Estimates, from a fitted model

For each compound: ML-estimated band gap E_g [eV]; ML-estimated average atomic volume [Å³ per atom]
KTa0.42Nb0.58O3 (Amm2) = 3.27 12.90
Rb2Cd(GeSe3)2 (Cc) = 2.17 30.3
Pb0.85Cd0.15I2 = 2.49 40.4
CuAl5Se8 = 2.66 23.5
Ga1.98Cu0.02O3 = 4.81 10.42
RhBr3 = 1.50 25.5
LiAl0.43In0.57Te2 = 2.07 30.7
Nb2Tl3CuS0.75Se11.25 = 0.91 26.1